Estimates, from a fitted model

compound | ML-estimated energy gap [eV]
CaGd2O4: 5.30
As2BiGdO8: 3.91
Cl6KTa: 3.53
GeHf2PdS9Tl4: 1.56
Sb0.2Pb0.8Te: 0.15
Rb5Ge0.97Si0.03P3: 1.30
Ag2CdS2 [P21/c, No. 14]: 1.49
RbCrTe2 [R-3m]: 0.83
SnZr0.5Ti0.5Se3: 0.74
Sr0.6Ba0.4V3O8: 1.51
BaCdSF [P4/nmm]: 2.72
CuEuS3Tb [Cmcm, No. 63]: 1.84
MoSeTe [P63/mmc, No. 194]: 1.17
La10OS14: 2.81
AgGaTe1.96S0.04: 1.29
Ag5CsNi2S3Se2: 0.87
GdO12Pb3V3: 2.75
Al0.92Ga0.08As: 2.24
InNd4O9Sb: 3.66
Cu1.95Zn0.8Mg0.2Ge0.37Si0.64Se4: 1.76
Cu3S3Y: 1.67
CsSnI0.32Br2.68: 1.71
YZn0.05Cu0.95SeO: 2.59
Ba10S29SeSr3Ta6: 1.76